Neural-network predictions.

Compound	Symmetry	Theory	Total DOS at the Fermi energy calculated with SOC [per eV per atom]
Pt₄SiP	P6₃/mmc	ML-r2SCAN	0.31
ZrIrPdIn	Cmcm	ML-r2SCAN	0.35
CaAu₆Ge₃	R3	ML-r2SCAN	0.39
Sc₈Co₆Cu₁₂BiSb₆	P4/mmm	ML-r2SCAN	0.25
Mg2In3Bi	Fmmm	ML-r2SCAN	0.40
TaAg₂B₃	Pnma	ML-r2SCAN	0.19
Sr₂Cu₃Al₉	C2/c	ML-r2SCAN	0.24
Y₃Al₄Zn₂	C2/m	ML-r2SCAN	0.48